These calculated values have been blurred a little, so none is exact.

According to approximate r2SCAN (Ansatz, on a learned potential's structure, mesh ang: 32), the ΔE_seg per defect for a Σ27(115) grain boundary in Rh with B in hole 1 equals -1.2 eV.
The approximate r2SCAN+rVV10 with HSE06 band edges number for the barrier height for holes going from Rb2S to CuBr of rubidium sulfide (110) deposited on copper(I) bromide (110) is -0.71 eV.
Modelling In in place of Ge or Si at the interface of Si0.5Ge0.5 on Ge(001) (1.55×10¹⁴ per cm²) (remark: the alloy is an ordered stand-in) with approximate r2SCAN, one finds that the energy change on moving the impurity from the main interface site to the Si site in the bulk of Si0.5Ge0.5 is about 0.21 eV.
What does approximate r2SCAN give for the energy of segregation to the interface from within Si0.75Ge0.25 of substitutional S on Ge or Si sites at the Si0.75Ge0.25/Si(001) interface (sheet concentration of 0.84×10¹⁴ atoms/cm²) (remark: the alloy is an ordered stand-in)? about 0.0 eV.
The short answer is that the approximate HSE06 Eb (neutral defects, energy cost of separating the pair) for the oxygen-hydrogen pair (O_F–H_i) in cubic calcium difluoride is 4.97 eV.
Note on the silicon-zinc pair (Si_Ga–Zn_Ga) in beta-gallium sesquioxide (C2/m, #12): Eb (neutral defects, energy cost of separating the pair) with approximate HSE06 is about 4.15 eV.
The approximate LDA (VASP, on a learned potential's structure, mesh ang: 30) data give the ΔE_seg per defect for a Σ = 3 (111) boundary in molybdenum with carbon occupying interstice 1 (2-fold cell) as -2.5 eV.
According to approximate r2SCAN, the migration barrier in the (0 0 1) plane for vacancy-assisted diffusion of substitutional chlorine on oxygen sites in Al2O3 (aluminum(III) oxide) (R-3c, #167, corundum, 1+ charge state) (remark: At the highest saddle the closed shell isn't the lowest electronic state) equals 5.8 eV.
The metastable transition level ε(2+/1+) measured from the VBM obtained with approximate HSE06 for O on C's site next to Si on C's site in 4H-SiC (P63mc) is 1.89 eV.
The entry for the yttrium-hydrogen pair (Y_Hf–H_i) in HfSiO4 (hafnium(IV) silicate) (I4_1/amd, #141) records the approximate HSE06 Eb (Fermi energy at mid-gap, energy cost of separating the pair) as about 0.09 eV.
Note on bismuth oxyselenide (103) covered by SrMg2Sb2(0001): work of separation with approximate r2SCAN+rVV10 is 0.94 J/m^2.
[approximate HSE06] The transition level ε(1+/0) measured from the VBM for the chlorine-selenium pair (Cl_S–Se_S) in 2H-moly disulfide (P6_3/mmc, #194) (remark: Cl_S–Se_S(0) has its parts in two layers) is about 0.69 eV.
Approximate r2SCAN upper bound to the energy barrier for migration in three dimensions for Co migration by the interstitial mechanism in ZrO2 (P21/c, monoclinic, charge +2, unpaired electrons: 1) (remark: If the spin changes on the way, to 3 unpaired electrons, the barrier in r2SCAN could be as low as 2.90 eV; If the spin changes on the way, to 3 unpaired electrons, the barrier in HSE06 could be as low as 2.59 eV): 3.39 eV.
For Al for Si in plane 2 (site 2, with 3 Ge and 1 Si as neighbours) at a contact of amorphous Ti0.50(Si,Ge)0.50 on Si0.5Ge0.5, sample 11, approximate r2SCAN (Ansatz, unrelaxed) gives the segregation energy relative to the bulk as -0.21 eV.
